# Approximate values from a learned model for materials that may not exist

monoclinic Ba₆Bi₂SbP (space group P2₁/c)
functional: ML-r²SCAN+rVV10
isotope-pure κ_ph at T = 300 K, averaged over directions (BTE, r2SCAN): 0.52 W/mK

monoclinic BaAgAlGeO₄ (space group C2), at 300 kelvin
functional: ML-r²SCAN+rVV10
phonon thermal conductivity of the isotopically pure crystal: 1.66 W/mK

orthorhombic GaCrSiO₅ (space group Pnma)
functional: ML-r²SCAN, quasi-harmonic to first order
average linear CTE at 300 K (r2SCAN): 3.8 10⁻⁶/K

tetragonal Ag₂CdSiTe₄ (space group I4̄2m), Cd-site Li
functional: ML-r²SCAN+rVV10 with HSE06 band edges
remark: further charges may be stable
(0/-) CTL above the VBM: 0.04 eV

interface between iron (110) and barium tungstate (001) (scheelite type)
functional: ML-r²SCAN+rVV10
remark: this method failed a lab check
interface separation energy: 0.98 J/m^2

interface between titanium aluminide (101) and TiO2-terminated strontium titanate (001) (cubic perovskite type)
functional: ML-r²SCAN+rVV10 with HSE06 band edges
electron injection barrier: 0.00 eV

amorphous Ti61Co26P13
functional: ML-r2SCAN
remark: a learned potential made the glass
mass density (ρ): 5.63 g cm⁻³

monoclinic Ra₂SiO₄(1 0 0) (space group C2/m), from the bulk band edges
functional: ML-HSE06
VBM depth below vacuum: 5.08 eV

trigonal lanthanum oxyselenide (0001) on top of orthorhombic potassium cuprate(III) (010)
functional: ML-r²SCAN+rVV10 with HSE06 band edges
barrier height for holes going from La₂O₂Se to KCuO₂: 1.00 eV

cubic lanthanum aluminate (110)/hexagonal molybdenum ditelluride (0001) junction
functional: ML-r²SCAN+rVV10
remark: this method failed a lab check
work of separation per unit area: 0.38 J/m^2

vlodavetsite (Ca₂Al(SO₄)₂ClF₂·4H₂O)
functional: ML-r2SCAN
hole effective mass: 16.2 mₑ

hexagonal molybdenum mononitride (112̄0)/cubic dysprosium oxide (110) interface
functional: ML-r²SCAN+rVV10 with HSE06 band edges
remark: this method failed a lab check; 4f levels left out
electron injection barrier: 1.58 eV

orthorhombic AlV₂In₃Ga₃ (space group Fmm2)
functional: ML-r2SCAN
estimated band gap E_g: 0.00 eV

monoclinic C₁₈H₈F₂S₂ (space group P2₁/c)
functional: ML-r²SCAN+rVV10
rigidity modulus: 5.7 GPa

tetragonal zirconium trialuminide (001)/zinc-blende aluminum antimonide (111)B interface, fit 3
functional: ML-r²SCAN+rVV10 with HSE06 band edges
remark: this method failed a lab check
electron injection barrier: 1.15 eV

orthorhombic CsNdHgSe₃ (space group Cmcm)
functional: ML-r²SCAN and r²SCAN+rVV10
total (electronic + ionic) dielectric constant: 13.2